Formula  Space group  Case  Theory  Median relaxation time τ of the heat carriers [ps]
SrMnSeO₆  #149  for T = 300 K  ML-r2SCAN+U  10.1